{"compound": "orthorhombic NiNaRb₂F₆", "space_group": "#38", "method": "ML-r2SCAN+U shifted to the HSE06 gap", "n(0)": 1.512}